β-(InₓGa₁₋ₓ)₂O₃ (x = 0.125)/β-AlInₓGa₁₋ₓO₃ (x = 0.25) heterojunction, (010) orientation, at the in-plane lattice constant of β-Al₀.₂₅Ga₁.₇₅O₃ | an ML model of a dielectric-dependent hybrid + spin-orbit coupling (remark: this method failed a lab check) | valence band lineup (β-In₀.₂₅Ga₁.₇₅O₃ measured from β-AlIn₀.₂₅Ga₀.₇₅O₃): 0.05 eV